Estimates for ideal, clean interfaces

film of tetragonal Mo2N(100) on hexagonal MoP(10-10) | ML-predicted r2SCAN+rVV10 | work of separation W_sep 3.15 J/m^2
film of β-Li3Sb(110) on cubic ZrO2(110) | ML-predicted r2SCAN+rVV10 | work of separation W_sep 1.58 J/m^2